According to ML-r²SCAN, TbPSe4 (C2/c) has a phonon free energy at 100 K of 24.9 meV atom⁻¹.

At the ML-r²SCAN+rVV10 level, CaMg2H6O6 (P21/m) shows a phonon free energy at 100 K of 164.1 meV atom⁻¹.

At the ML-r²SCAN level, CaHgTi2O6 (Pmn21) shows a phonon free energy at 100 K of 58.1 meV atom⁻¹.

At the ML-r²SCAN level, HfTh7Se16 (Pnma) shows a phonon free energy at 100 K of 16.6 meV atom⁻¹.

At the ML-r²SCAN level, MnSnTe (P4/nmm) shows a phonon free energy at 100 K of 11.6 meV atom⁻¹.

According to ML-r²SCAN, barium cyanamide (BaCN2) (P21/c) has a phonon free energy at 100 K of 88.9 meV atom⁻¹.

At the ML-r²SCAN level, Ca3PrRhO6 (R-3c) shows a phonon free energy at 100 K of 53.4 meV atom⁻¹.

According to ML-r²SCAN+rVV10, Ag2BeSnSe4 (P-4m2) has a phonon free energy at 100 K of 22.0 meV atom⁻¹.

At the ML-r²SCAN level, BaCaLa2Mg2Nb2O12 (R3m) shows a phonon free energy at 100 K of 58.1 meV atom⁻¹.

According to ML-r²SCAN, Ba3Hf2O7 (I4/mmm) has a phonon free energy at 100 K of 46.0 meV atom⁻¹.

According to ML-r²SCAN+rVV10, Pb2Cu3O2(NO3)2(SeO3)2 (Cmc21) has a phonon free energy at 100 K of 73.2 meV atom⁻¹.

According to ML-r²SCAN, Na2LiAlH6 (P21/c) has a phonon free energy at 100 K of 128.1 meV atom⁻¹.

At the ML-r²SCAN+rVV10 level, Sr2SnO2Se2 (C2/m) shows a phonon free energy at 100 K of 33.5 meV atom⁻¹.

At the ML-r²SCAN level, ScMn3Cu6Sn2Ir2 (I4/mmm) shows a phonon free energy at 100 K of 24.0 meV atom⁻¹.

At the ML-r²SCAN+rVV10 level, KScSn4PbBr14 (P1) shows a phonon free energy at 100 K of 5.4 meV atom⁻¹.

At the ML-r²SCAN+U level, CrScSO6 (P42nm) shows a phonon free energy at 100 K of 88.3 meV atom⁻¹.